Output of a DFT surrogate for materials that may not exist (not simulated directly).

compound	space group	functional	effective mass of electrons [m_e]
Be3Al2Zn3Se11	P-4m2	ML-DFT (r2SCAN)	0.87
BaAgAsS3	Pbam	ML-DFT (r2SCAN)	0.82
LiFe2I6Cl2	P-3	ML-r²SCAN+U+rVV10	4.7
InGePO6	P312	ML-DFT (r2SCAN)	0.32
TlFe2AlSe6	C2/c	ML-r²SCAN+rVV10	2.08
MnHCl6	P-1	ML-r²SCAN+rVV10	2.42
LaCO3·6H2O	C2/c	ML-r²SCAN+rVV10	8.2
ScPS4	C2/m	ML-r²SCAN+rVV10	0.93
SbGe2F3	P21/m	ML-r²SCAN+rVV10	0.40
HgC3BrH4Cl2	P-1	ML-r²SCAN+rVV10	1.25
Cs4NiPtAs4	C2/m	ML-DFT (r2SCAN)	1.16
C15H9IO4	P-1	ML-r²SCAN+rVV10	7.0
Rb2Hf(SeO4)2·6H2O	P21/c	ML-r²SCAN+U	0.69
Li9Sn2Ge4H3F18	R-3c	ML-DFT (r2SCAN)	1.28
RbK2InSb2	Ibam	ML-HSE06 with spin-orbit coupling where it matters, over all directions	0.42
KBiWMoO8	P-1	ML-DFT (r2SCAN)	3.1